Estimated by a model fitted to DFT

formula  functional  remark  work of separation per unit area [J/m^2]
tetragonal Nb₄N₅(100) on top of tetragonal Nb₅Te₄(100)  ML-predicted r²SCAN+rVV10  -  0.6
C2/m Hf2Te(001) on Fm-3m YH2(111)  ML-predicted r²SCAN+rVV10  -  1.2
Fm-3m GdSb(100) on P63/mmc Ru(10-10)  ML-predicted r²SCAN+rVV10  -  3.2
cubic TbHg(111) on top of cubic LaPd₃(111)  ML-predicted r²SCAN+rVV10  -  2.4
orthorhombic Pd₇Se₄(100) on top of orthorhombic MgSiN₂(010)  ML-predicted r²SCAN+rVV10  this method failed a lab check: work of separation  1.5
P6/mmm YGa2(10-11) on Pm-3m ScF3(110)  ML-predicted r²SCAN+rVV10  this method failed a lab check: work of separation  1.1
orthorhombic BaPd(010) on top of hexagonal MgTe(101̄0)  ML-predicted r²SCAN+rVV10  this method failed a lab check: work of separation  1
R32 Ni3S2(10-11) on Fm-3m Rh2P(110)  ML-predicted r²SCAN+rVV10  -  1.8
Pm-3m HfRu(100) on P-62m SrAs(10-10)  ML-predicted r²SCAN+rVV10  this method failed a lab check: work of separation  2.4
monoclinic BiS₂(101̄) on top of B1 MgO(100)  ML-predicted r²SCAN+rVV10  -  0.5
hexagonal SrPd₅(101̄0) on top of tetragonal InPS₄(100)  ML-predicted r²SCAN+rVV10  this method failed a lab check: work of separation  1.9
rhombohedral MgPSe₃(0001) on top of rhombohedral Bi₂Se₃(0001)  ML-predicted r²SCAN+rVV10  -  0.2